Estimates, from a fitted model

# ML-estimated heat of formation [eV/atom]; ML-estimated shear modulus [GPa]
Ta0.87Sc0.13Al3 | -0.32 100
H3WN3 | -0.15 17
AgGaRb6Te5 | -1.03 7.7
RbYF4 | -3.99 23
EuSe10Cl3 [P21/c] | -0.55 9
SrNaN [Pnma, No. 62] | -0.40 30
Pt7Ni | -0.01 76
PbCu2 | 0.09 28
Ag0.83Ge0.17 | 0.03 26
FeAl3 | -0.28 77
Ag3SbSe4 [I-42m, No. 121] | -0.15 11
Si0.68Mn1.32P0.914 | -0.49 90
BaIn2F8 | -3.14 29
K2FeSi3Se8 | -0.83 11
Dy3Ge2Br17 | -1.43 7.0
La6C5 | -0.40 26
Pr2Ca3O6 | -3.46 59
WRuO4 | -1.71 90
Rb4Cd2WO6 | -1.75 18
KS2 | -0.80 7.9
SmCsBr4 | -2.22 6.9
Ni3Al7 | -0.46 72
Ca3BIrO6 | -2.68 49
InCl3O9 | -0.34 11